* a-PbO: ML-r2SCAN+rVV10 (remark: a learned potential made the glass) density 8.03 g/cm³
* amorphous Ge79Ti21: ML-r2SCAN meta-GGA (remark: a learned potential made the glass) density 5.50 g/cm³
* amorphous 61.3Ga2O3·38.7SnO2: ML-r2SCAN+rVV10 (remark: a learned potential made the glass) density 5.70 g/cm³
* amorphous 80.9ZnO·6.4Al2O3·12.8MgO: ML-r2SCAN+rVV10 (remark: a learned potential made the glass) density 4.87 g/cm³
* amorphous 63.9HfO2·21.1B2O3·15Ta2O5: ML-r2SCAN+rVV10 (remark: a learned potential made the glass) density 7.10 g/cm³
* amorphous Sr57La43 oxide: ML-r2SCAN+rVV10 (remark: a learned potential made the glass) density 5.13 g/cm³
* amorphous 55Nb2O5·38Y2O3·7B2O3: ML-r2SCAN+rVV10 (remark: a learned potential made the glass) density 4.83 g/cm³
* amorphous 55SiO2·45HfO2: ML-r2SCAN+rVV10 (remark: a learned potential made the glass) density 5.16 g/cm³